Q: What does ML-r2SCAN+rVV10 give for an orthorhombic Tb6Sc4ZnSe9(0 1 0) slab (Cmcm, orthorhombic)?
A: The vacuum work function is 2.91 eV.

Q: What does ML-r2SCAN+rVV10 give for a trigonal CsCdInSb2(0001) slab (P3m1, trigonal)?
A: The vacuum work function is 1.46 eV.